Fe$_3$As$_4$ (Pmn2$_1$); ML-r2SCAN+rVV10; estimated band-gap energy: 0.00 eV